These calculated values have been blurred a little, so none is exact

{"compound": "c-silicon", "system": "O_i–C_i complex", "method": "approximate DFT-HSE06", "binding energy Eb (> 0 is attractive) for C_i^{+} + O_i^{0} ⇌ (C_i–O_i)^{+} [eV]": 1.48}
{"compound": "quartz (silicon dioxide)", "space_group": "P3221", "system": "C_O–Al_Si complex", "method": "approximate DFT-HSE06", "remark": "Al_Si–C_O(0) has rearranged away from the named sites", "trap level Et − Ev (+/0) [eV]": 3.48}
{"compound": "monoclinic hafnia", "system": "H_i–Sr_Hf complex", "method": "approximate DFT-HSE06", "remark": "the host may rearrange around Sr_Hf–H_i(+2); a lower state of Sr_Hf–H_i(+2) may be missing; the host may rearrange around Sr_Hf(+1)", "binding energy Eb (> 0 is attractive) for Sr_Hf^{+} + H_i^{+} ⇌ (Sr_Hf–H_i)^{2+} [eV]": -0.13}
{"compound": "HZO", "space_group": "Pc", "system": "Sc_Hf–C_O complex, an ordered alloy", "method": "approximate DFT-HSE06", "binding energy Eb (> 0 is attractive) for C_O^{2+} + Sc_Hf^{-} ⇌ (C_O–Sc_Hf)^{+} [eV]": 0.33}